Surrogate-model predictions

According to ML-r2SCAN+rVV10, a film of PtGe2(010) [Pnnm] on BN(0001) [P63/mmc] (remark: this method failed a lab check: work of separation) has a separation work of 0.33 J m-2.

According to ML-r2SCAN+rVV10, Bi(0001)/O-terminated PdCoO2(0001) (remark: this method has passed no lab check, and failed one on pairs that react) has an ideal work of separation (W_sep) of 1.52 J m-2.

At the ML-r2SCAN+rVV10 level, a film of ZrS(001) [P4/nmm] on Mo3Al2C(100) [P4132] shows a separation work of 1.68 J m-2.

At the ML-r2SCAN+rVV10 level, a film of RuO2(110) [P42/mnm] on HfRu(100) [Pm-3m] shows a separation work of 6.66 J m-2.

According to ML-r2SCAN+rVV10, RuAl(110)/LiCl(110) (remark: this method failed a lab check: a work of adhesion's change between two substrates) has an ideal work of separation (W_sep) of 0.62 J m-2.

According to ML-r2SCAN+rVV10, a film of YSe(100) [Fm-3m] on V(100) [Im-3m] has a separation work of 1.94 J m-2.

At the ML-r2SCAN+rVV10 level, a film of Ta2C(0001) [P-3m1] on ScB12(110) [Fm-3m] shows a separation work of 5.04 J m-2.

According to ML-r2SCAN+rVV10, a film of TcP3(100) [Pnma] on YN(100) [Fm-3m] has a separation work of 1.03 J m-2.

At the ML-r2SCAN+rVV10 level, a film of TaIr3(100) [Pm-3m] on SmSI(0001) [R-3m] (remark: this method failed a lab check: work of separation) shows a separation work of 0.87 J m-2.

At the ML-r2SCAN+rVV10 level, a film of LuN(100) [Fm-3m] on Ca3Ti2O7(100) [Cmc21] shows a separation work of 0.97 J m-2.

According to ML-r2SCAN+rVV10, a film of Sc3InN(100) [Pm-3m] on Nb4N5(001) [I4/m] has a separation work of 4.09 J m-2.

At the ML-r2SCAN+rVV10 level, Tl(0001) on ZnO(11−20) (wurtzite structure) (remark: this method failed a lab check: a work of adhesion's change between two substrates) shows an ideal work of separation (W_sep) of 0.7 J m-2.

At the ML-r2SCAN+rVV10 level, Ta(110)/α-cristobalite-type SiO2(001) (remark: this method failed a lab check: a work of adhesion's change between two substrates) shows an ideal work of separation (W_sep) of 2.98 J m-2.

According to ML-r2SCAN+rVV10, a film of HfTe5(010) [Cmcm] on TbN(100) [Fm-3m] (remark: this method failed a lab check: work of separation) has a separation work of 0.52 J m-2.

At the ML-r2SCAN+rVV10 level, P63/mmc Re(10-10) on Fm-3m Pd(100) shows a separation work of 5.06 J m-2.

According to ML-r2SCAN+rVV10, a film of TaO2(100) [P42/mnm] on Zr2InN(0001) [P63/mmc] has a separation work of 2.95 J m-2.

According to ML-r2SCAN+rVV10, Ru(0001)/polar orthorhombic hafnia-type ZrO2(110) (remark: this method failed a lab check: a work of adhesion's change between two substrates) has an ideal work of separation (W_sep) of 1.97 J m-2.

At the ML-r2SCAN+rVV10 level, a film of LaCd(100) [Pm-3m] on ZrAl3(001) [I4/mmm] shows a separation work of 2.57 J m-2.

At the ML-r2SCAN+rVV10 level, a film of SrTl(100) [Pm-3m] on Ti2InN(0001) [P63/mmc] shows a separation work of 2.72 J m-2.

According to ML-r2SCAN+rVV10, a film of Gd2BiO2(101) [I4/mmm] on CoGe(001) [C2/m] has a separation work of 2.03 J m-2.

According to ML-r2SCAN+rVV10, P6/mmm BaAg5(0001) on P63/mmc GaSe(0001) (remark: this method failed a lab check: work of separation) has a separation work of 0.57 J m-2.

At the ML-r2SCAN+rVV10 level, a film of ErMg(100) [Pm-3m] on Pa(110) [I4/mmm] shows a separation work of 2.64 J m-2.

At the ML-r2SCAN+rVV10 level, Pm-3m MgPd(110) on Pmmn Cu3Ge(001) shows a separation work of 2.19 J m-2.

According to ML-r2SCAN+rVV10, a film of Cu(110) [Fm-3m] on Pt3Ge2(100) [Pnma] has a separation work of 3.66 J m-2.

At the ML-r2SCAN+rVV10 level, a film of WB2(0001) [P63/mmc] on MgF2(100) [P42/mnm] (remark: this method failed a lab check: work of separation) shows a separation work of 0.76 J m-2.

According to ML-r2SCAN+rVV10, a film of Co2AlSi2(01-11) [P-3m1] on LaMg2(100) [Fd-3m] has a separation work of 2.43 J m-2.

At the ML-r2SCAN+rVV10 level, a film of LaH2(111) [Fm-3m] on TiO2(101) [I41/amd] (remark: this method failed a lab check: work of separation) shows a separation work of 2.1 J m-2.

At the ML-r2SCAN+rVV10 level, a film of K(110) [Im-3m] on CeO2(110) [Fm-3m] (remark: this method failed a lab check: work of separation) shows a separation work of 0.96 J m-2.

At the ML-r2SCAN+rVV10 level, Im-3m Cr(100) on Pm-3m Fe4N(100) shows a separation work of 4.41 J m-2.

At the ML-r2SCAN+rVV10 level, a film of IrGe4(10-10) [P3121] on Nb2AlC(0001) [P63/mmc] shows a separation work of 4 J m-2.

According to ML-r2SCAN+rVV10, a film of ZrRu(100) [Pm-3m] on La2O2Te(101) [I4/mmm] (remark: this method failed a lab check: work of separation) has a separation work of 1.54 J m-2.

At the ML-r2SCAN+rVV10 level, Im-3m Fe(110) on I-43d Y2C3(110) shows a separation work of 2.25 J m-2.